Estimates for ideal, clean interfaces

{"compound": "Pm-3m YbIn(110) on F-43m BAs(110)", "method": "ML-r2SCAN+rVV10", "remark": "this method failed a lab check: work of separation", "work of separation W_sep [J/m^2]": 1.76}
{"compound": "P63/mmc Ti2AlC(0001) on P-62m Pd2Si(0001)", "method": "ML-r2SCAN+rVV10", "work of separation W_sep [J/m^2]": 4.17}
{"compound": "orthorhombic FeP2(010)/cubic InP(110) stack", "method": "ML-r2SCAN+rVV10", "work of separation W_sep [J/m^2]": 1.07}
{"compound": "Fd-3m Ag2MoO4(110) on F-43m BN(110)", "method": "ML-r2SCAN+rVV10", "work of separation W_sep [J/m^2]": 1.05}